Calculated results with some random noise added

At the approximate HSE06 level, the sulfur–lithium complex (S_O–Liᵢ) in monoclinic HfO₂ (remark: some electrons of S_O–Li_i(0) may be the host's own; a level of S_O–Li_i may be missing) shows a pairing energy (positive = bound) for neutral pair from neutral constituents of 0.32 eV.